# Neural-network predictions for materials that may not exist (not calculations)

Formula & Symmetry & Functional & Result \\
\hline
(102) monoclinic LiBe$_2$AsH$_2$ surface & P2$_1$/m & ML-r²SCAN & specific surface energy 0.36 J/m2 \\
Ca16Ta7TiAl2Au4 & Fdd2 & ML-r²SCAN & predicted energy band gap 0.00 eV \\
orthorhombic Rb$_3$NaHf$_2$F$_{12}$ & Pbcn & ML-HSE & ion-clamped dielectric constant 2.04 \\
MnCdAl4O8 & R3m & ML-HSE & ion-clamped dielectric constant 3.26 \\